Estimated by a model fitted to DFT

Within surrogate r2SCAN+rVV10, fcc Ag(110) with a hexagonal WC(11-20) overlayer is found to have a work of separation of 2.4 J/m².
half-Heusler NbFeSb(110) with a rock-salt TbAs(100) overlayer was studied in surrogate r2SCAN+rVV10 (remark: this method failed a lab check: work of separation), where its work of separation equals 1.78 J/m².
Within surrogate r2SCAN+rVV10, orthorhombic Co₂Si(001) with a monoclinic NbTe₂(10-1) overlayer is found to have a work of separation of 1.6 J/m².
Within surrogate r2SCAN+rVV10, cubic Na₂S(111) with a kagome CoSn(20-21) overlayer (remark: this method failed a lab check: work of separation) is found to have a work of separation of 0.39 J/m².
Within surrogate r2SCAN+rVV10, cubic Cs₂PtCl₆(100) with a chalcopyrite CuAlTe₂(110) overlayer is found to have a work of separation of 0.15 J/m².
Within surrogate r2SCAN+rVV10, hexagonal Zn(10-10) with an orthorhombic BiTi₈O₇(010) overlayer is found to have a work of separation of 1.31 J/m².
the Cu(111)–La-terminated La₂SiO₅(010) (X1 oxyorthosilicate structure) interface was studied in surrogate r2SCAN+rVV10 (remark: this method failed a lab check: a work of adhesion's change between two substrates), where its work of separation equals 0.95 J/m².
Fm-3m Al(100) on Pm-3m Po(100) was studied in surrogate r2SCAN+rVV10, where its work of separation equals 0.83 J/m².